Ga solute in Al at 800 K was studied in ML-r²SCAN, where its free energy of grain boundary segregation equals -0.24 eV. Br solute in Ni at 650 K was studied in ML-r²SCAN, where its free energy of grain boundary segregation equals -1.26 eV. Within ML-r²SCAN, O solute in Cu at 500 K is found to have a free energy of grain boundary segregation of -0.87 eV. Within ML-r²SCAN, S solute in Cu at 400 K is found to have a free energy of grain boundary segregation of -1.04 eV. P solute in Mo at 800 K was studied in ML-r²SCAN, where its free energy of grain boundary segregation equals -1.77 eV. Within ML-r²SCAN, Ni solute in Rh at 900 K is found to have a free energy of grain boundary segregation of -0.21 eV. Within ML-r²SCAN, Ti solute in Co at 400 K is found to have a free energy of grain boundary segregation of -0.38 eV. Sc solute in Mo at 600 K was studied in ML-r²SCAN, where its free energy of grain boundary segregation equals -0.52 eV.